BiOBr monolayer/Pd(110) by ML-r2SCAN+rVV10 with HSE06 band edges (remark: this method failed a lab check) → electron barrier -0.22 eV
PtTe₂ monolayer/Rh(110) by ML-r2SCAN+rVV10 with HSE06 band edges (remark: this method failed a lab check) → electron barrier 1.03 eV
monolayer MoSSe (Se side down) on Ti3C2Cl2 by ML-r2SCAN+rVV10 with HSE06 band edges (remark: this method failed a lab check) → electron barrier 1.00 eV
α-In₂Se₃ monolayer (tetrahedral In down)/Ti₃C₂Cl₂ by ML-r2SCAN+rVV10 with HSE06 band edges (remark: this method failed a lab check) → electron barrier 0.59 eV
HfS₂ monolayer/Tl(101̄0) by ML-r2SCAN+rVV10 with HSE06 band edges (remark: this method failed a lab check) → electron barrier 0.24 eV
monolayer phosphorene on Hf(0001) by ML-r2SCAN+rVV10 with HSE06 band edges (remark: this method failed a lab check) → electron barrier 0.79 eV
monolayer WS2 on TaC(100) by ML-r2SCAN+rVV10 with HSE06 band edges (remark: this method failed a lab check) → electron barrier 0.22 eV
monolayer ZrS3 on Co(0001) by ML-r2SCAN+rVV10 with HSE06 band edges (remark: this method failed a lab check) → electron barrier 0.16 eV
HfS₂ monolayer/Cr(110) by ML-r2SCAN+rVV10 with HSE06 band edges (remark: this method failed a lab check) → electron barrier 0.49 eV
PtS₂ monolayer/Ir(100) by ML-r2SCAN+rVV10 with HSE06 band edges (remark: this method failed a lab check) → electron barrier 1.27 eV
monolayer MoS2 on WSi2(110) by ML-r2SCAN+rVV10 with HSE06 band edges (remark: this method failed a lab check) → electron barrier 0.50 eV
monolayer MoSSe (S side down) on graphite by ML-r2SCAN+rVV10 with HSE06 band edges (remark: this method failed a lab check) → electron barrier 0.21 eV
PtS₂ monolayer/Hf(101̄0) by ML-r2SCAN+rVV10 with HSE06 band edges (remark: this method failed a lab check) → electron barrier 2.04 eV
monolayer GeS on As(01-12) by ML-r2SCAN+rVV10 with HSE06 band edges (remark: this method failed a lab check) → electron barrier 1.30 eV
arsenene monolayer/Pb(110) by ML-r2SCAN+rVV10 with HSE06 band edges (remark: this method failed a lab check) → electron barrier 0.57 eV
α-In₂Se₃ monolayer (tetrahedral In down)/PdTe₂ by ML-r2SCAN+rVV10 with HSE06 band edges (remark: this method failed a lab check) → electron barrier 0.70 eV
monolayer HfSe2 on TiS2 by ML-r2SCAN+rVV10 with HSE06 band edges (remark: this method failed a lab check) → electron barrier 1.03 eV
PtS₂ monolayer/NbS₂ by ML-r2SCAN+rVV10 with HSE06 band edges (remark: this method failed a lab check) → electron barrier 1.78 eV
α-In₂Se₃ monolayer (tetrahedral In down)/Cd(0001) by ML-r2SCAN+rVV10 with HSE06 band edges (remark: this method failed a lab check) → electron barrier 0.08 eV
Bi₂Te₃ monolayer/NbSe₂ by ML-r2SCAN+rVV10 with HSE06 band edges (remark: this method failed a lab check) → electron barrier 0.37 eV
Sb₂Te₃ monolayer/Bi(0001) by ML-r2SCAN+rVV10 with HSE06 band edges (remark: this method failed a lab check) → electron barrier -0.25 eV
WSe₂ monolayer/Au(110) by ML-r2SCAN+rVV10 with HSE06 band edges (remark: this method failed a lab check) → electron barrier 0.72 eV
monolayer BiOCl on graphite by ML-r2SCAN+rVV10 with HSE06 band edges (remark: this method failed a lab check) → electron barrier -0.01 eV
WSSe monolayer (S side down)/VTe₂ by ML-r2SCAN+rVV10 with HSE06 band edges (remark: this method failed a lab check) → electron barrier 0.84 eV
SnSe monolayer/CoSi₂(110) by ML-r2SCAN+rVV10 with HSE06 band edges (remark: this method failed a lab check) → electron barrier 0.90 eV
GaS monolayer/Pd(100) by ML-r2SCAN+rVV10 with HSE06 band edges (remark: this method failed a lab check) → electron barrier 1.15 eV
monolayer GeSe on Ni(100) by ML-r2SCAN+rVV10 with HSE06 band edges (remark: this method failed a lab check) → electron barrier 0.80 eV
ZrS₂ monolayer/Nb(110) by ML-r2SCAN+rVV10 with HSE06 band edges (remark: this method failed a lab check) → electron barrier 0.60 eV
α-In₂Se₃ monolayer (tetrahedral In down)/Y(101̄0) by ML-r2SCAN+rVV10 with HSE06 band edges (remark: this method failed a lab check) → electron barrier 0.38 eV
HfSe₂ monolayer/ZrSiS by ML-r2SCAN+rVV10 with HSE06 band edges (remark: this method failed a lab check) → electron barrier 0.28 eV
MoSSe monolayer (S side down)/Td-WTe₂ by ML-r2SCAN+rVV10 with HSE06 band edges (remark: this method failed a lab check) → electron barrier 0.33 eV
BiOBr monolayer/Ir(110) by ML-r2SCAN+rVV10 with HSE06 band edges (remark: this method failed a lab check) → electron barrier -0.42 eV